Estimated by a model fitted to DFT

ML-r2SCAN+rVV10 run on Pm-3m ThTe(100) on P213 CoSi(100) finished: W_sep = 3.8 J/m^2
ML-r2SCAN+rVV10 run on tin telluride (100) covered by copper (110) (remark: this method failed a lab check: work of separation) finished: W_sep = 1.7 J/m^2
ML-r2SCAN+rVV10 run on germanium (110) covered by iridium oxide (100) (remark: this method failed a lab check: work of separation) finished: W_sep = 2.5 J/m^2
ML-r2SCAN+rVV10 run on gallium antimonide (100) covered by platinum silicide (100) (remark: this method failed a lab check: work of separation) finished: W_sep = 1.9 J/m^2
ML-r2SCAN+rVV10 run on ScPt (110) covered by hafnium diboride (10-11) finished: W_sep = 2.9 J/m^2
ML-r2SCAN+rVV10 run on Pmmn CrSBr(001) on R-3c InBO3(10-11) finished: W_sep = 0.3 J/m^2
ML-r2SCAN+rVV10 run on YNi2 (111) covered by titanium diselenide (0001) finished: W_sep = 2.4 J/m^2
ML-r2SCAN+rVV10 run on Cmcm CrB(111) on Pm-3m YbPd(111) finished: W_sep = 2.9 J/m^2
ML-r2SCAN+rVV10 run on NaTmS2 (10-14) covered by ruthenium diboride (110) (remark: this method failed a lab check: work of separation) finished: W_sep = 1.3 J/m^2
ML-r2SCAN+rVV10 run on magnesium fluoride (110) with a cerium (001) overlayer (remark: this method failed a lab check: a work of adhesion's change between two substrates) finished: W_sep = 0.8 J/m^2
ML-r2SCAN+rVV10 run on Ta4N5 (001) covered by yttrium antimonide (100) finished: W_sep = 1.2 J/m^2
ML-r2SCAN+rVV10 run on P63/mmc NiAs(10-10) on Pbcn Mo2C(010) finished: W_sep = 2.8 J/m^2